Task: estimate the ML-r2SCAN+rVV10, without spin-orbit coupling, over all directions result for trigonal SnAg2F6 (space group P-31m, no. 162).
Answer: electron effective mass 0.47 m₀

Q: What does ML-r2SCAN+rVV10 give for a-(Ga2O3)0.869(SnO2)0.131 (remark: a learned potential made the glass)?
A: The Young's modulus is 122 GPa.

Q: What does ML-r2SCAN give for Ni64Ta9B27 amorphous alloy (at.%) (remark: a learned potential made the glass)?
A: The mass density (ρ) is 9.58 g/cm3.

Task: estimate the ML-r2SCAN result for the (110) surface of Al2Ir2O7 (space group Fd-3m).
Answer: workfunction 5.69 eV